Machine-learning estimates, not calculations

a cubic Laves phase NdPt₂(110)/tetragonal MoO₂(100) stack was studied in surrogate r2SCAN+rVV10, where its work of interfacial separation equals 2.22 J/m^2.

a cubic K₂Se(111)/trirutile ZnSb₂O₆(101) stack was studied in surrogate r2SCAN+rVV10, where its work of interfacial separation equals 0.89 J/m^2.

Within surrogate r2SCAN+rVV10, a cubic Cu₃TaSe₄(110)/orthorhombic LaGaO₃(001) stack is found to have a work of interfacial separation of 0.82 J/m^2.

a tetragonal MnGa(001)/sodalite-type Ca₄Al₆O₁₃(100) stack was studied in surrogate r2SCAN+rVV10 (remark: this method failed a lab check: work of separation), where its work of interfacial separation equals 1.17 J/m^2.

an orthorhombic SrSi₆N₈(100)/trigonal SrMg₂Bi₂(101̄1) stack was studied in surrogate r2SCAN+rVV10, where its work of interfacial separation equals 1.32 J/m^2.

a monoclinic Cu₆Sn₅(001)/D03 LaMg₃(110) stack was studied in surrogate r2SCAN+rVV10, where its work of interfacial separation equals 2.12 J/m^2.

a fcc Cu(100)/orthorhombic YGe₃(021) stack was studied in surrogate r2SCAN+rVV10, where its work of interfacial separation equals 2.3 J/m^2.

Within surrogate r2SCAN+rVV10, Pm-3m Ni3Ge(110) on Pm-3m VTc(100) is found to have a work of interfacial separation of 5.31 J/m^2.

Pm-3m BaZrO3(100) on Pm-3m SrTiO3(100) was studied in surrogate r2SCAN+rVV10, where its work of interfacial separation equals 1.71 J/m^2.

a TaN(101̄0) [P6̄2m]/cubic LaZn(110) stack was studied in surrogate r2SCAN+rVV10, where its work of interfacial separation equals 3.85 J/m^2.

Within surrogate r2SCAN+rVV10, R-3m SrZrN2(10-14) on Pnma SrGd2O4(001) is found to have a work of interfacial separation of 1.15 J/m^2.

a cubic NiAl(111)/Fe2P-type Pd₂Si(0001) stack was studied in surrogate r2SCAN+rVV10, where its work of interfacial separation equals 3.39 J/m^2.